A fitted model's guesses for real and hypothetical materials (not calculations)

According to ML-r2SCAN+U and PBEsol+U, DyLu7Mg7ZnO24 in #2 has an infrared intensity sum of 20845 km/mol.